## melt-quenched amorphous TiGeO<sub>x</sub> (Ti:Ge = 57:43)
ML-r2SCAN+rVV10 results
remark: a learned potential made the glass
formation energy: -2.60 eV per atom

## amorphous Mo31Fe28Co19B22
ML-r²SCAN results
remark: a learned potential made the glass
formation energy: 0.06 eV per atom

## melt-quenched amorphous Si<sub>0.46</sub>Sr<sub>0.28</sub>Nb<sub>0.26</sub>O<sub>x</sub>
ML-r2SCAN+rVV10 results
remark: a learned potential made the glass
formation energy: -3.07 eV per atom

## a-Co<sub>0.73</sub>B<sub>0.15</sub>Nb<sub>0.12</sub>
ML-r²SCAN results
remark: a learned potential made the glass
formation energy: 0.03 eV per atom